Approximate values from a learned model for known or invented materials.

We ran ML-r2SCAN meta-GGA on trigonal ordered Hf0.25Zr0.75 (No. 147) (remark: without LO-TO splitting) and found that its maximum zone-center phonon frequency (no LO-TO splitting) is 173 1/cm.
When monoclinic H29C23Br2N9O7 (No. 15) is calculated with ML-r²SCAN+rVV10, the formation enthalpy is -0.2 eV atom⁻¹.
When a Cl(O) center in tetragonal Bi3Al3SrO12 (No. 127) (under the most favorable growth conditions for the defect) is calculated with ML-r²SCAN with HSE06 band edges (remark: further charges may be stable), the E_form (EF at midgap) is 2.7 eV.
We ran ML-r²SCAN+rVV10 on K2Li2TeSe (P21) and found that its rigidity modulus is 13 GPa.